Estimated by a model fitted to DFT

orthorhombic RuB2 (110) on top of tetragonal Si3Ge (110) [diamond structure (100)] was studied in ML-predicted r²SCAN+rVV10 (remark: this method failed a lab check: work of separation), where its work of separation equals 2.57 J/m². Within ML-predicted r²SCAN+rVV10, hexagonal Hf2S (0001) on top of cubic RuAl (110) is found to have a work of separation of 4.75 J/m². orthorhombic PtSi (011) on top of hexagonal Pt2B (10-10) was studied in ML-predicted r²SCAN+rVV10, where its work of separation equals 2.71 J/m². Within ML-predicted r²SCAN+rVV10, tetragonal CrO2 (100) on top of orthorhombic BaPdS2 (110) (remark: this method failed a lab check: work of separation) is found to have a work of separation of 0.94 J/m². Within ML-predicted r²SCAN+rVV10, L12 ScRh3 (100) on top of tetragonal MoSi2 (110) is found to have a work of separation of 4.92 J/m². hexagonal Hf5Si3 (0001) on top of cubic SrF2 (111) was studied in ML-predicted r²SCAN+rVV10 (remark: this method failed a lab check: work of separation), where its work of separation equals 1.02 J/m². orthorhombic Co2Si (100) on top of fcc Cu (110) was studied in ML-predicted r²SCAN+rVV10, where its work of separation equals 4.23 J/m². orthorhombic CaAg (001) on top of cubic Ge (111) was studied in ML-predicted r²SCAN+rVV10 (remark: this method failed a lab check: work of separation), where its work of separation equals 1.99 J/m². Within ML-predicted r²SCAN+rVV10, trigonal SrMg2Bi2 (0001) on top of tetragonal AgLaOS (102) is found to have a work of separation of 1.04 J/m². Within ML-predicted r²SCAN+rVV10, tetragonal Nb3B2 (100) on top of cubic Laves phase HfMo2 (111) is found to have a work of separation of 5.12 J/m². B2 HoRh (110) on top of tetragonal Zr2Si (211) was studied in ML-predicted r²SCAN+rVV10, where its work of separation equals 3.04 J/m². orthorhombic Pd3Te2 (110) on top of tetragonal TaAs (103) was studied in ML-predicted r²SCAN+rVV10, where its work of separation equals 1.65 J/m². orthorhombic BiTi8O7 (010) on top of CrB-type NiB (110) was studied in ML-predicted r²SCAN+rVV10, where its work of separation equals 2.61 J/m². Within ML-predicted r²SCAN+rVV10, P4/mmm TiAl(110) on I-4 ZnAl2Se4(001) (remark: this method failed a lab check: work of separation) is found to have a work of separation of 1.58 J/m². Co (0001) on V-terminated V3Si (001) was studied in ML-predicted r²SCAN+rVV10 (remark: this method has passed no lab check, and failed one on pairs that react), where its work of separation equals 4.14 J/m². Within ML-predicted r²SCAN+rVV10, L12 Ni3Si (111) on top of rhombohedral CaPtF6 (01-12) (remark: this method failed a lab check: work of separation) is found to have a work of separation of 0.84 J/m². Within ML-predicted r²SCAN+rVV10, Ru (0001) on β-gallia-type Ga2O3 (010) (remark: this method failed a lab check: a work of adhesion's change between two substrates) is found to have a work of separation of 2.34 J/m². Within ML-predicted r²SCAN+rVV10, Pm-3n Nb3Sn(100) on R-3 SbI3(0001) (remark: this method failed a lab check: work of separation) is found to have a work of separation of 1.51 J/m². α-Al (111) on top of cubic Ca3SnO (100) was studied in ML-predicted r²SCAN+rVV10 (remark: this method failed a lab check: work of separation), where its work of separation equals 1.04 J/m². Within ML-predicted r²SCAN+rVV10, Cmcm VB(111) on Fm-3m Pd(110) is found to have a work of separation of 4.2 J/m². cubic Cs2SnCl6 (111) on top of cubic Rb2SnCl6 (111) was studied in ML-predicted r²SCAN+rVV10, where its work of separation equals 0.34 J/m². Within ML-predicted r²SCAN+rVV10, orthorhombic BaI2 (001) on top of monoclinic MgMoO4 (110) is found to have a work of separation of 0.29 J/m². hexagonal Mg (10-10) on top of α-Ti3AlC2 (0001) was studied in ML-predicted r²SCAN+rVV10, where its work of separation equals 2.82 J/m². cubic NiAl (110) on top of fluorite-type DyH2 (111) was studied in ML-predicted r²SCAN+rVV10, where its work of separation equals 1.92 J/m².